## TaGeVO6 [Pbcm], for T = 300 K
ML-r2SCAN+U results
isotopically pure lattice thermal conductivity: 11.4 W m⁻¹ K⁻¹

## Sn4Os3O14 [Pmn21]
ML-hybrid DFT (HSE06) results
estimated band gap: 1.07 eV